Estimates for ideal, clean interfaces

Within ML-estimated r2SCAN+rVV10, cubic ScPtSb(100)/tetragonal Cu$_{2}$HgSiTe$_{4}$(001) is found to have a work of separation of 1.29 J/m². cubic LaMg$_{2}$(110)/hexagonal Pd$_{2}$Si(10$\bar{1}$0) was studied in ML-estimated r2SCAN+rVV10, where its work of separation equals 2.88 J/m².